C12H30IKN6O6 (R-3) was studied in ML-DFT-HSE06, where its estimated min. direct gap equals 5.07 eV.
Within ML-DFT-HSE06, rhombohedral GaCoO2F2 (#160) is found to have an estimated min. direct gap of 3.87 eV.
C22H34MnN2O20Zn (P-1) was studied in ML-r2SCAN+U+rVV10, where its estimated min. direct gap equals 1.98 eV.
Within ML-r2SCAN+U+rVV10, monoclinic Sn2VO5 (#15) is found to have an estimated min. direct gap of 0.52 eV.
orthorhombic Hf2TiIrPbO8 (#58) was studied in ML-DFT-HSE06, where its estimated min. direct gap equals 1.92 eV.
orthorhombic Li6Zn3Ag4Te3S5 (#42) was studied in ML-GW (G₀W₀@r2SCAN), where its estimated min. direct gap equals 2.33 eV.
Within ML-DFT-HSE06, monoclinic K2SrCaF6 (#14) is found to have an estimated min. direct gap of 8.81 eV.
tetragonal Rb2K2ZrPo4 (#81) was studied in ML-SCAN, where its estimated min. direct gap equals 1.93 eV.
Within ML-DFT-HSE06, ZnMn2F6 (R-3) is found to have an estimated min. direct gap of 4.78 eV.
Within ML-r2SCAN+rVV10, monoclinic Rb2Cd2Si2O7 (#15) is found to have an estimated min. direct gap of 3.19 eV.
Within ML-DFT-HSE06, rhombohedral RbYIn2Cl6 (#146) is found to have an estimated min. direct gap of 4.43 eV.
Within ML-DFT-HSE06, PbZnNiO4 (Imma) is found to have an estimated min. direct gap of 1.50 eV.
orthorhombic Ac2AlSbO7 (#74) was studied in ML-DFT-HSE06, where its estimated min. direct gap equals 4.05 eV.
monoclinic LiBaInO3 (#11) was studied in ML-DFT-HSE06, where its estimated min. direct gap equals 4.15 eV.
orthorhombic SrCaLu2O5 (#55) was studied in ML-DFT-HSE06, where its estimated min. direct gap equals 4.95 eV.
Within ML-r2SCAN+U, orthorhombic NaMnAs2O7 (#41) is found to have an estimated min. direct gap of 1.50 eV.